Estimates, from a fitted model

# ML-estimated highest zone-center phonon frequency [THz]; ML-estimated formation enthalpy [eV/atom]
BN0.9S0.1: 46 -1.30
SiGe2S4: 17 -0.51
MnCrO2: 16 -2.01
Pr3P3RuCl2O13: 34 -2.88
Sn3TaO5F: 25 -2.11
Ca6TeI6O6: 20 -2.26
NbBr2O: 19 -1.75
RbPbCl3: 5.2 -1.63
AgTe2S: 8.8 -0.05
Er0.9Gd0.1PtSi: 10 -1.19
CaSr3Nb2O9: 25 -3.25
SrBe2Sn2: 14 -0.29
RbBr3 (I4/mcm, #140): 7.0 -1.07
CsBeH3: 52 -0.27
Na6Cd2O5: 15 -1.43
Ga0.4757Sb0.1943S2: 15 -0.49